Surrogate-model predictions

Calculations on interstitial Sn (Sn(i)) diffusion in cadmium telluride (CdTe) (F-43m, no. 216) (zinc-blende, q=+2) with ML-HSE06 yield a migration barrier of 0.98 eV.
With ML-HSE06, we obtain for a complex of Se on the F site and a native F interstitial in alpha-CaF2 a binding energy of the complex (Se(F)[3+] + F(i)[1+] ⇌ (Se(F)–F(i))[4+], positive = bound) of 1.78 eV.
Calculations on As migration by the interstitial mechanism in ZnTe (F-43m) (zinc-blende, charge 0) with surrogate r²SCAN yield a migration barrier of 0.4 eV.
With ML-HSE06, we obtain for a vacancy of Ga next to a vacancy of Ga in β-Ga2O3 (C2/m) (remark: shallow levels aren't counted) a (2+/0) CTL above the VBM of 1.26 eV.
Calculations on Te on N's site next to a vacancy of N in wurtzite GaN (P63mc) with estimated HSE06 yield a binding energy of the complex (Te(N)[1+] + Va(N)[1+] ⇌ (Te(N)–Va(N))[2+], positive = bound) of 0.29 eV.
With ML-HSE06, we obtain for Re on Al's site next to interstitial O in α-Al2O3 (R-3c) (remark: shallow levels aren't counted) a (2-/3-) CTL above the VBM of 7.43 eV.
Calculations on diffusion of Ta-site Y via Ta vacancies in tantalum nitride (TaN) (P-6m2, no. 187) (WC-type) with estimated r²SCAN yield a migration barrier of 4.02 eV.
Calculations on interstitial Ti (Ti(i)) diffusion in tin oxide (SnO) (P4/nmm, no. 129) (tetragonal, q=+2) with estimated r²SCAN yield a migration barrier of 1.02 eV.
Calculations on C on Si's site next to interstitial vanadium (V, which isn't a vacancy) in diamond cubic Si (Fd-3m) with ML-HSE06 yield a binding energy of the complex (neutral defects, positive = bound) of 0.26 eV.
Calculations on a complex of Ag on the Si site and P on the Si site in 3C-SiC with ML-estimated HSE06 yield a binding energy of the complex (Ag(Si)[0] + P(Si)[1+] ⇌ (Ag(Si)–P(Si))[1+], positive = bound) of 0.23 eV.
Calculations on a complex of B on the Ti site and Cu on the Ti site in anatase (TiO2) with ML-predicted HSE06 yield a binding energy of the complex (B(Ti)[0] + Cu(Ti)[1+] ⇌ (B(Ti)–Cu(Ti))[1+], positive = bound) of 1.04 eV.
With ML-HSE06, we obtain for a complex of P on the O site and Sc on the Si site in alpha-quartz SiO2 (remark: shallow levels aren't counted) a (0/1-) CTL above the VBM of 4.29 eV.